Neural-network predictions for possibly hypothetical materials (not first-principles results):

ML-r²SCAN run on Zr15SbO7N17 (P1) (remark: without LO-TO splitting) finished: highest Γ-point phonon frequency = 769 cm-1
ML-r²SCAN run on GeSe (P2_12_12_1) (remark: without LO-TO splitting) finished: highest Γ-point phonon frequency = 241 cm-1
ML-r²SCAN run on Sn7Si3O20 (Im-3m) (remark: without LO-TO splitting) finished: highest Γ-point phonon frequency = 979 cm-1
ML-r2SCAN+rVV10 run on NaIn3As2S2 (P6_3mc) (remark: without LO-TO splitting) finished: highest Γ-point phonon frequency = 316 cm-1
ML-r2SCAN+rVV10 run on BeZnS2 (R3m) (remark: without LO-TO splitting) finished: highest Γ-point phonon frequency = 576 cm-1
ML-r2SCAN+rVV10 run on Rb2Re3S6 (C2/c) (remark: without LO-TO splitting) finished: highest Γ-point phonon frequency = 429 cm-1
ML-r2SCAN+rVV10 run on SrCr2Se6 (C2/m) (remark: without LO-TO splitting) finished: highest Γ-point phonon frequency = 285 cm-1
ML-HSE06 run on Cs2Li4Lu4O9 (C2/m) (remark: without LO-TO splitting) finished: highest Γ-point phonon frequency = 677 cm-1
ML-r²SCAN run on Bi2Cu5B4Se14 (P-1) (remark: without LO-TO splitting) finished: highest Γ-point phonon frequency = 738 cm-1
ML-r²SCAN run on cubic perovskite KCaF3 (remark: without LO-TO splitting) finished: highest Γ-point phonon frequency = 426 cm-1
ML-r2SCAN+rVV10 run on MoPb3Se5S (P1) (remark: without LO-TO splitting) finished: highest Γ-point phonon frequency = 445 cm-1
ML-r²SCAN run on Ti3ZnN (P4/mbm) (remark: without LO-TO splitting) finished: highest Γ-point phonon frequency = 634 cm-1
ML-r²SCAN run on Li2BaSiO4 (P3_121) (remark: without LO-TO splitting) finished: highest Γ-point phonon frequency = 917 cm-1
ML-r²SCAN run on TlGa2AlO6 (Cm) (remark: without LO-TO splitting) finished: highest Γ-point phonon frequency = 765 cm-1
ML-r²SCAN run on CuMg3Pb2Se8 (Imm2) (remark: without LO-TO splitting) finished: highest Γ-point phonon frequency = 262 cm-1
ML-r²SCAN run on Ca3PdSn5 (P-62m) (remark: without LO-TO splitting) finished: highest Γ-point phonon frequency = 193 cm-1